Estimated by a model fitted to DFT

{"compound": "SrRuO3(010)/YSb(100)", "method": "surrogate r2SCAN+rVV10", "work of interfacial separation [J/m2]": 2.63}
{"compound": "LuMg(100)/TiRe(100)", "method": "surrogate r2SCAN+rVV10", "work of interfacial separation [J/m2]": 4.31}
{"compound": "AuZn(100)/TaSi2(0001)", "method": "surrogate r2SCAN+rVV10", "work of interfacial separation [J/m2]": 2.67}
{"compound": "R-3m Bi(01-12) on P21212 Pd7Se4(110)", "method": "surrogate r2SCAN+rVV10", "work of interfacial separation [J/m2]": 1.48}
{"compound": "Dy(0001)/Zr2InN(10-10)", "method": "surrogate r2SCAN+rVV10", "work of interfacial separation [J/m2]": 1.93}
{"compound": "BaMoO4(001)/cubic ZnS(110)", "method": "surrogate r2SCAN+rVV10", "work of interfacial separation [J/m2]": 0.5}
{"compound": "RuSb2(110)/Cu3TaS4(110)", "method": "surrogate r2SCAN+rVV10", "work of interfacial separation [J/m2]": 0.78}
{"compound": "RuSi(110)/IrSb3(110)", "method": "surrogate r2SCAN+rVV10", "work of interfacial separation [J/m2]": 2.34}